Estimates, from a fitted model

ML-estimated volume per atom [Å³ per atom]:
C₆Se₄N₂OF is 16.44
Na₂PO₃F is 12.81
Li2.7As0.2Te0.3 is 19.04
Cs₂VAs₂O₈ is 17.90
Li2CaO2 (P21) is 10.80
LuNi₄Al₈ (No. 139) is 14.55
CrAs₂O₆ is 12.09
Ba₃BAs₃ is 32.0
CaPH₇C₃O₅F is 9.79
LiDy(CS₃)₂ is 19.83
HoCl2C2 is 20.4
Ca₂Y₄Nb₃SbO₁₈ is 12.70
ScPS₂O₈ (No. 14) is 13.55
TaGa₂ is 17.03
Ba₂CoRuO₆ is 13.41
TmTe₂ is 28.3
Li₁₄Lu₄Co₇Ge₁₀ is 14.78
RbPS2F2 is 23.2
InMoBrO₃ is 17.29
Cr3H6C3S3O14 (P21) is 11.88
Ba2SiO3Cl2 is 20.5
Mn2V4H2Pb5O18 (P-1) is 13.86
AlFeCuO₄ is 10.01
Na₅B₂V₃O₁₃ is 12.79